Machine-learning estimates, not calculations

With estimated HSE06, we obtain for the Pd<sub>Ge</sub>–Co<sub>Ge</sub> complex in zinc-blende Si<sub>0.5</sub>Ge<sub>0.5</sub> (an ordered alloy) a binding energy (Co<sub>Ge</sub><sup>+</sup> + Pd<sub>Ge</sub><sup>0</sup> -> (Co<sub>Ge</sub>-Pd<sub>Ge</sub>)<sup>+</sup>, positive means attraction) of 0.39 eV. With ML-HSE06, we obtain for the C<sub>O</sub>–Be<sub>Hf</sub> complex in baddeleyite-type hafnia a binding energy (Fermi energy at the conduction band edge, positive means attraction) of -0.96 eV. Calculations on Ca on Al's site next to Na on La's site in rhombohedral LaAlO3 (R-3c) with ML-estimated HSE06 yield a binding energy (Ca<sub>Al</sub><sup>0</sup> + Na<sub>La</sub><sup>-</sup> -> (Ca<sub>Al</sub>-Na<sub>La</sub>)<sup>-</sup>, positive means attraction) of 1.12 eV. With estimated HSE06, we obtain for the Te<sub>Ge</sub>–N<sub>Ge</sub> complex in germanium-I a binding energy (N<sub>Ge</sub><sup>-</sup> + Te<sub>Ge</sub><sup>2+</sup> -> (N<sub>Ge</sub>-Te<sub>Ge</sub>)<sup>+</sup>, positive means attraction) of 1.77 eV. Calculations on a pair made of interstitial vanadium and oxygen substituting for nitrogen in wurtzite gallium(III) nitride with estimated HSE06 yield a binding energy (O<sub>N</sub><sup>+</sup> + vanadium<sub>i</sub><sup>2+</sup> -> (O<sub>N</sub>-vanadium<sub>i</sub>)<sup>3+</sup>, positive means attraction) of -1.14 eV. Calculations on the In<sub>B</sub>–Be<sub>B</sub> complex in boron nitride (BN) (F-43m, No. 216) with ML-predicted HSE06 yield a binding energy (Be<sub>B</sub><sup>-</sup> + In<sub>B</sub><sup>+</sup> -> (Be<sub>B</sub>-In<sub>B</sub>)<sup>0</sup>, positive means attraction) of 0.91 eV. Calculations on the O<sub>Si</sub>–Al<sub>Si</sub> complex in diamond cubic silicon (Fd-3m, No. 227) with surrogate HSE06 yield a binding energy (Al<sub>Si</sub><sup>-</sup> + O<sub>Si</sub><sup>+</sup> -> (Al<sub>Si</sub>-O<sub>Si</sub>)<sup>0</sup>, positive means attraction) of 1.72 eV. Calculations on the Mg<sub>Si</sub>–Ge<sub>Si</sub> complex in hafnon (hafnium orthosilicate) with ML-HSE06 yield a binding energy (Ge<sub>Si</sub><sup>0</sup> + Mg<sub>Si</sub><sup>2-</sup> -> (Ge<sub>Si</sub>-Mg<sub>Si</sub>)<sup>2-</sup>, positive means attraction) of 0 eV. With estimated HSE06, we obtain for the C<sub>N</sub>–As<sub>N</sub> complex in 2H-aluminum nitride a binding energy (Fermi energy at the conduction band edge, positive means attraction) of 0.11 eV. With ML-predicted HSE06, we obtain for the Nb<sub>Si</sub>–Mg<sub>Si</sub> complex in β-silicon nitride (P6<sub>3</sub>/m, No. 176) a binding energy (Mg<sub>Si</sub><sup>2-</sup> + Nb<sub>Si</sub><sup>+</sup> -> (Mg<sub>Si</sub>-Nb<sub>Si</sub>)<sup>-</sup>, positive means attraction) of 1.5 eV. With ML-HSE06, we obtain for the Si<sub>Ge</sub>–La<sub>Ge</sub> complex in tetragonal germania a binding energy (La<sub>Ge</sub><sup>0</sup> + Si<sub>Ge</sub><sup>0</sup> -> (La<sub>Ge</sub>-Si<sub>Ge</sub>)<sup>0</sup>, positive means attraction) of 0.42 eV. Calculations on the Na<sub>i</sub>–C<sub>Ga</sub> complex in β-gallium(III) oxide with estimated HSE06 yield a binding energy (C<sub>Ga</sub><sup>+</sup> + Na<sub>i</sub><sup>+</sup> -> (C<sub>Ga</sub>-Na<sub>i</sub>)<sup>2+</sup>, positive means attraction) of 0.3 eV. With surrogate HSE06, we obtain for the Ni<sub>Zr</sub>–Nb<sub>Zr</sub> complex in monoclinic zirconium dioxide (P2<sub>1</sub>/c, No. 14) a binding energy (Nb<sub>Zr</sub><sup>-</sup> + Ni<sub>Zr</sub><sup>3-</sup> -> (Nb<sub>Zr</sub>-Ni<sub>Zr</sub>)<sup>4-</sup>, positive means attraction) of -0.33 eV. Calculations on the Cu<sub>i</sub>–V<sub>O</sub> complex in α-aluminum oxide with ML-estimated HSE06 yield a binding energy (V<sub>O</sub><sup>0</sup> + Cu<sub>i</sub><sup>-</sup> -> (V<sub>O</sub>-Cu<sub>i</sub>)<sup>-</sup>, positive means attraction) of 2.73 eV. Calculations on the Cu<sub>i</sub>–C<sub>O</sub> complex in hexagonal lanthana (P-3m1, No. 164) with ML-HSE06 yield a binding energy (C<sub>O</sub><sup>6+</sup> + Cu<sub>i</sub><sup>+</sup> -> (C<sub>O</sub>-Cu<sub>i</sub>)<sup>7+</sup>, positive means attraction) of -0.15 eV. Calculations on O on S's site next to interstitial Cu in 2H-MoS2 (P63/mmc) with ML-estimated HSE06 yield a binding energy (Fermi energy at the valence band edge, positive means attraction) of 0.2 eV.